Ba2NiPt3O6 (space group P1) was studied in ML-r2SCAN meta-GGA, where its asymptotic Curie temperature equals -18 K.

Within ML-r2SCAN+U, RaCr2O4 (space group Pmmn) is found to have a maximum spin moment within an atomic sphere of 2.44 Bohr magnetons.

Within ML-r2SCAN shifted to the HSE06 gap, CaLuAgTe3 (space group C2/m) is found to have an absorption coefficient at 589 nm from direct transitions of 2.8 per μm.

RhSe3Pd4 (space group P4/mmm) was studied in ML-r2SCAN meta-GGA, where its unscreened Drude plasma frequency ħω_p equals 3.66 eV.

Mo3Fe4 (space group Immm) was studied in ML-r2SCAN meta-GGA, where its resistivity–mean free path product along the best axis equals 8.8 ×10⁻¹⁶ Ω m².

Within ML-r2SCAN with HSE06 band edges, antisite tellurium on the zinc sublattice in ZnTe2O5 (space group Pbcn) (Δμ at the growth limit of lowest defect ΔH_f) (remark: further charges may be stable) is found to have an E_f(q = +1, E_F = E_VBM) of 0.44 eV.

Within ML-r2SCAN meta-GGA, CaRh2SnO6 (space group R3) (300 K) is found to have a phonon thermal diffusivity D_ph of 6.5 mm²/s.

Within ML-r2SCAN meta-GGA, Hf4CuIrSb2 (space group Pm) is found to have a resistivity–mean free path product (ρλ) of 22.9 ×10⁻¹⁶ Ω m².

Within ML-r2SCAN meta-GGA, AgAuIn (space group P-6m2) is found to have a plasmonic quality factor −ε_1/ε_2 at 633 nm of 1.20.

Within ML-r2SCAN+rVV10, Sc5Se5S2O (space group Amm2) is found to have an ε″ (interband, 0.75 eV) of 2.64.

A substitutional sulfur dopant in P (space group Cmce) was studied in ML-HSE06 hybrid DFT (remark: further charges may be stable), where its charge-state transition level (0/-) under the CBM equals 0.19 eV.

Within ML-r2SCAN meta-GGA, Fe2Pt2AlSi (space group P21/m) is found to have a largest atomic magnetic moment of 2.82 Bohr magnetons.